Estimates, from a fitted model

For each compound: ML-estimated bulk modulus [GPa]; ML-estimated Debye characteristic temperature [K]; ML-estimated formation energy [eV/atom]; ML-estimated total thermal conductivity [W m⁻¹ K⁻¹]
In0.4959Ga0.0431V3Te4: 52 220 -0.49 1.52
Ge5Na9Sb3Se10: 23.3 200 -0.71 0.78
Ta0.92C0.08N1.02: 337 460 -1.2 23.8
Pm-3m CaCu6: 97 330 -0.08 126
Cs0.02Rb0.98: 2.41 55 -0.01 47.3
La2O7Tc2: 156 440 -2.8 3.49
CeGe12Ru4: 130 360 -0.35 2.71
P6_3mc In0.92Ge0.08N: 134 400 -0.11 25.7
CCoZr2: 155 410 -0.64 14.2
Na2.99Li0.01TlO2: 35.2 250 -1.2 1.85
Ge4ORe2: 164 340 -0.38 5.7
Te1.98MoSe0.02: 38.9 210 -0.31 15.5
Ba0.9Mg0.1Se: 41.6 200 -2.2 1.90
Al9BaNi2: 80 430 -0.38 41.4
BeS8Ta4: 108 310 -1.2 3.12
AsCd3F15InRb3: 36.5 240 -2.6 0.88